Estimates, from a fitted model

# ML-estimated electron effective mass [m₀]; ML-estimated dielectric constant ε_∞; ML-estimated formation enthalpy [eV/atom]
tetragonal AlTlS2 [I-42d] | 0.430, 5.9, -1.00
Hf0.9W0.1NCl0.7 | 1.34, 5.6, -1.89
LuBr3 | 0.99, 3.45, -2.12
Zn0.3021Hg0.7049Te0.945Sb0.049 | 0.0467, 11.7, -0.25
Cs3CaI5 | 0.57, 3.00, -1.84
AgRb5S8 | 1.34, 3.83, -0.90
tetragonal CsCd4Sb3 [P4/mmm] | 0.185, 12.5, -0.24
ZnIn2S3.95Te0.05 | 0.209, 6.0, -0.79